Compound  Symmetry  Case  Method  Remark  Result
Sr6LiBe3GaS11  P1  Be migration by the interstitial mechanism, charge: 2, path: the easiest  ML-r²SCAN on a learned potential's paths  -  activation barrier for hopping 0.7 eV
LuO6V2  P-1, No. 2  at a temperature of 300 K  ML-r²SCAN+U  -  lattice contribution to thermal conductivity in the isotopically pure limit 5 W/mK
In0.125Al0.875Sb/Al0.5Ga0.5As0.4375Sb0.5625 on GaSb(001)  -  -  ML-HSE06 + spin-orbit coupling  this method failed a lab check  E_c(Al0.5Ga0.5As0.4375Sb0.5625) - E_c(In0.125Al0.875Sb) -0.4 eV
Al9CaGe2  P6/mmm, No. 191  -  ML-r2SCAN  -  intrinsic resistivity at 300 K 12 μΩ cm
Al9Sb7Te3  Imm2, No. 44  -  ML-HSE06  -  predicted band gap 1.5 eV
SrPd5(0001)/NdCuS2(001) stack  -  -  ML-r²SCAN+rVV10  this method failed a lab check  ideal work of separation 2.0 J m⁻²
NaBiPbBr6  P1  -  ML-HSE06  -  predicted band gap 3.5 eV
Na9P8Sr3W2  P21, No. 4  at a temperature of 300 K  ML-r2SCAN  -  lattice contribution to thermal conductivity in the isotopically pure limit 1.0 W/mK
B2Ti3  P4/mbm, No. 127  neutral vacancy on the Ti sublattice (VTi), Ti-rich  ML-r2SCAN  -  E_f 3.6 eV
B2La5O18V2Y2  R-3c, No. 167  -  ML-r²SCAN+U  -  bulk modulus 141 GPa
a-Si–Al–Y–O (26.7 at.% Si, 5.2 at.% Al, 2.8 at.% Y and 65.3 at.% O)  -  -  an ML model of a learned potential  -  mass density 2.5 g/cm^3
a-Ti–Ta–O (23.3 at.% Ti, 8.6 at.% Ta and 68.1 at.% O)  -  -  ML-r²SCAN+rVV10  a learned potential made the glass  Young modulus 111 GPa
Pd(100)/Sr4As2O(001) stack  -  -  ML-r²SCAN+rVV10  this method failed a lab check  ideal work of separation 1.9 J m⁻²
Ce(111) on Y2SiO5(001) (X2 oxyorthosilicate structure)  -  -  ML-r²SCAN+rVV10 with HSE06 band edges  -  Φ_Bn 2.0 eV
amorphous Ti58Hf24Ni18 oxide  -  -  ML-r²SCAN+rVV10  a learned potential made the glass  Young modulus 129 GPa
Ca6Cr2Pd  Pnnm, No. 58  neutral vacancy on the Ca sublattice (VCa), Ca-rich  ML-r2SCAN  -  E_f 1.3 eV
AgHg3MgSmTe6  P-43m, No. 215  -  ML-r²SCAN+rVV10  without LO-TO splitting  highest optical phonon frequency at Γ 228 cm⁻¹
Al3C3Sc  P63/mmc, No. 194  Ni atom occupying a Sc lattice site (NiSc)  ML-HSE06  further charges may be stable  (0/1-) defect level above the top of the valence band 0.0 eV
Cu2Ge4Sr3  C2/m, No. 12  -  ML-r2SCAN  -  intrinsic resistivity at 300 K 45 μΩ cm
NiTe2(0001)/ZnTiO3(0001) Schottky contact  -  -  ML-r²SCAN+rVV10 with HSE06 band edges  this method failed a lab check  Φ_Bn 2.6 eV
Rh2Sb2VY (010)  Pmn21, No. 31  from the bulk band edges  ML-HSE06  -  ionization potential (IP) 3.9 eV
LuVSi  P4/nmm  (001) surface  ML-r2SCAN  -  r2SCAN-calculated oxygen adsorption energy ΔE_O -2.2 eV
FLa4N3  Cmmm, No. 65  -  ML-HSE06  -  predicted band gap 0.0 eV
LaNO4 (01-12)  R32, No. 155  -  ML-r2SCAN  -  surface energy σ 0.4 J m⁻²